Neural-network predictions for materials that may not exist (not simulated directly).

crystal & symmetry & system & functional & remark & result \\
\hline
tetragonal TaPd$_{3}$ & I4/mmm & - & ML-r2SCAN, from the Fermi surface & - & mean free-carrier plasma frequency ω$_{pl}$ 4.5 eV \\
orthorhombic AgCd$_{2}$AlS$_{4}$ & Pbcm & Cu$_{Al}$, under the most favorable growth conditions for the defect & ML-r2SCAN with HSE06 band edges & further charges may be stable & formation energy with the Fermi level at midgap 0.8 eV \\